Calculated results with some random noise added

| Compound | Symmetry | Case | Functional | Remark | Result |
|---|---|---|---|---|---|
| GaN | - | interstitially diffusing Si, q = +2, wurtzite | approximate r2SCAN | In r2SCAN a form with the displaced host atom further from the guest, or the host further rearranged, lies up to 0.3 eV below the lowest compact form | kinetic barrier to long-range diffusion (within the (0 0 1) plane) 0.98 eV |
| zinc-blende CdTe | - | +1 state of Ti(i), unpaired electrons: 3 | approximate r2SCAN | The search reached its limit of time before it had tried every likely hop, so a lower path is likelier than usual | energy barrier for diffusion (excluding formation) (in all three dimensions) 0.74 eV |
| corundum (Al2O3) | - | C-on-O substitution next to the Ti-on-Al substitution | approximate HSE06 | C_O–Ti_Al(+4) may not be converged | fixed-charge binding energy (q = +4) -0.82 eV |
| SrTiO3 | I4/mcm | Cl_O-V_O pair in charge state +3, tetragonal | approximate HSE06 | The guest and the vacancy have formal charges of one sign, so they may repel, and be kept together only by the definition | migration energy (in all three dimensions) 0.26 eV |
| bixbyite Sc2O3 | - | Si substituting for Sc immediately neighbouring one F atom in place of a host O atom | approximate HSE06 | - | binding energy (positive if they attract) (F_O(-1) + Si_Sc(-1) → F_O–Si_Sc(-2)) 0.89 eV |
| monoclinic HfO2 | - | C on O's site next to interstitial Cu | approximate HSE06 | a level of C_O–Cu_i may be missing | complex binding energy for total charge -1 1.99 eV |
| wurtzite AlN | - | Zn_Al + V_Al complex with charge -4 | approximate r2SCAN | The guest and the vacancy have formal charges of one sign, so they may repel, and be kept together only by the definition | migration barrier (within the (0 0 1) plane) 2.42 eV |
| bixbyite Y2O3 | - | F on O's site next to F on O's site | approximate HSE06 | - | ε(0/-1) referenced to the valence band edge 5.28 eV |
| β-Ga2O3 | - | lithium at a gallium site beside lithium in place of one gallium atom | approximate HSE06 | the host may rearrange around Li_Ga–Li_Ga(+2) | binding energy for E_F pinned at the host's own trapped hole's level 1.56 eV |
| BeO | P63mc | migration of interstitial S, wurtzite, charge +2 | approximate r2SCAN | - | migration enthalpy (along [1 1 0]) 0.93 eV |
| zinc-blende SiGe | F-43m | complex of P at a Si site and a Si vacancy, an ordered alloy | approximate HSE06 | P_Si–v_Si(+1) can rearrange into a lower defect; P_Si–v_Si can rearrange into a lower defect; at or just beyond a band edge in HSE06 | (+2/+1) level measured from the valence band maximum -0.01 eV |
| In0.5Ga0.5As, with In and Ga in alternate (001) planes (the real alloy is mostly random) | - | nearest-neighbour pair of a single As vacancy and a vacancy on the Ga sublattice | approximate HSE06 | at or just beyond a band edge in HSE06 | energy of the +1/0 transition above the valence band top 0.02 eV |
| α-quartz SiO2 | - | F_O substitutional defect paired with interstitial H at nearest-neighbour distance | approximate HSE06 | - | association energy for F_O(+1) + H_i(-1) → F_O–H_i(0) 3.12 eV |
| InGaZnO4 | P2/m | Ga_Zn-Sn_Ga complex, an ordered alloy | approximate HSE06 | - | charge-neutral pair binding energy -0.23 eV |
| diamond | - | first-neighbour pair formed by the O_C substitutional defect and a single O atom replacing C | approximate HSE06 | - | stabilization energy of the pair in O_C(0) + O_C(0) → O_C–O_C(0) 4.79 eV |
| tetragonal GeO2 | - | F_O-V_O pair | approximate HSE06 | - | transition level for +1/0 relative to the VBM 3.7 eV |
| monoclinic ZrO2 | - | F at a site normally held by O adjacent to the Ca_Zr substitutional defect | approximate HSE06 | - | binding energy (attraction positive) for Ca_Zr(-2) + F_O(+1) → Ca_Zr–F_O(-1) 1.17 eV |
| BN | P63/mmc | migration of interstitial Ru, hexagonal, charge +1, unpaired electrons: 1 | approximate HSE06 | If the spin changes on the way, to 3 unpaired electrons, the barrier in r2SCAN could be as low as 1.15 eV; If the spin changes on the way, to 3 unpaired electrons, the barrier in HSE06 could be as low as 1.23 eV | rate-limiting migration barrier (within the (0 0 1) plane) 1.18 eV |
| Si-I | - | Sn on Si's site next to interstitial N | approximate HSE06 | - | +1/0 level, VBM-referenced 0.45 eV |
| HfZrO4 | Pc | substitutional Sr on the Hf site and the N-on-O substitution side by side, an ordered alloy | approximate HSE06 | - | stabilization energy of the pair in N_O(+2) + Sr_Hf(-2) → N_O–Sr_Hf(0) 0.96 eV |
| zinc-blende GaAs | - | Zn substituting for Ga adjacent to a vacancy left by a missing Ga atom | approximate HSE06 | the host may rearrange around Zn_Ga–v_Ga(-1); Zn_Ga–v_Ga can rearrange into a lower defect; v_Ga can rearrange into a lower defect | defect-pair binding energy for Zn_Ga(-1) + v_Ga(0) → Zn_Ga–v_Ga(-1) 0.15 eV |
| rhombohedral LaAlO3 | - | Hf on the Al site paired with Mg replacing an Al atom | approximate HSE06 | - | neutral complex dissociation energy 5.2 eV |
| 4H-SiC | - | As occupying one Si site as a nearest neighbour of one O atom in place of a host C atom | approximate HSE06 | - | transition level above valence band (+2/+1) 0.61 eV |
| 2H-WS2 | - | N at a site normally held by S next to Ta at a site normally held by W | approximate HSE06 | - | complex binding energy, N_S(0) + Ta_W(-1) → N_S–Ta_W(-1) 0.07 eV |
| zinc-blende BAs | - | Ti on interstitial sites, q = 0, unpaired electrons: 2 | approximate HSE06 | - | hopping barrier for long-range diffusion (in all three dimensions) 2.97 eV |
| beta-Si3N4 | P63/m | Mg on Si's site next to Ti on Si's site | approximate HSE06 | - | binding energy (positive if they attract) (Mg_Si(-1) + Ti_Si(0) → Mg_Si–Ti_Si(-1)) 0.23 eV |
| ZnO | - | Mo interstitial, q = +3, wurtzite, unpaired electrons: 3 | approximate r2SCAN | In r2SCAN a form with the displaced host atom further from the guest, or the host further rearranged, lies up to 0.2 eV below the lowest compact form | migration barrier (within the (0 0 1) plane) 1.67 eV |
| zinc-blende ZnSe | - | -1 state of N(Se) diffusing via V(Se) | approximate HSE06 | - | diffusion barrier (in all three dimensions) 3.07 eV |
| rutile TiO2 | - | Nb occupying one Ti site in the first coordination shell of a vacant Ti site | approximate HSE06 | sensitive to the host's soft mode; the host may rearrange around Nb_Ti–v_Ti(+1); the host may rearrange around v_Ti(0) | binding energy of the pair in charge state +1 0.42 eV |
| zircon-type ZrSiO4 | - | P on the Si site | approximate HSE06 | - | transition level above valence band (+1/-1) 5.55 eV |
| zinc-blende InP | F-43m | V_In defect next to O on the P sublattice | approximate HSE06 | O_P–v_In can rearrange into a lower defect | -1/-2 level, VBM-referenced 0.96 eV |
| In2O3 | Ia-3 | Br migration by the interstitial mechanism, bixbyite, charge -1 | approximate HSE06 | In r2SCAN a form with the displaced host atom further from the guest, or the host further rearranged, lies up to 0.3 eV below the lowest compact form | migration barrier (in all three dimensions) 2.09 eV |